Machine-learned estimates follow: all values approximate what the named method would give, and none is a calculation or measurement. Some random noise has been added.

The short answer is that the ML-estimated r2SCAN+rVV10 interfacial work of separation (both surfaces relaxed, impurity retained by the one that binds it more strongly) for an overlayer of RuAl(110) on CaF2(110) (fluorite structure) with 8.4e14 C atoms per square centimetre at the buried interface (remark: this method failed a lab check: a work of adhesion's change between two substrates) is 0.6 J/m².
Evaluating the bulk-to-interface segregation energy for the La (fcc)/Si(001) heterointerface hosting a single P atom replacing Si (remark: an idealized interface) with ML-estimated r2SCAN gives -1.9 eV.
With exchange and correlation described by ML-estimated HSE06, the pair binding strength (energy by which the neutral pair lies below its separate neutral constituents) for Y at a site normally held by Ga directly beside Mn at an interstitial site in zinc-blende GaSb is 0.9 eV.
For reference, the ML-estimated HSE06 pair stabilization energy (energy saved by combining two neutral defects into a neutral complex) for one Cd atom in place of a host Ge atom immediately neighbouring one Hf atom in an interstitial position in SiGe (F-43m) is about 2.05 eV.
Using ML-estimated r2SCAN, we find that the bulk-to-interface transfer energy (dopant energy at the best interface site minus that in the semiconductor) for Te substituting for Si at an interface site in the NiGa/SiGe(001) stack (remark: an idealized interface) is -1.6 eV.
Estimated impurity-modified work of separation for Ru(0001)/TaN(001) (rock salt structure) with Cr at a coverage of 0.13 ML between film and substrate (remark: not checked against measurements) (ML-estimated r2SCAN): 3.7 J/m2.
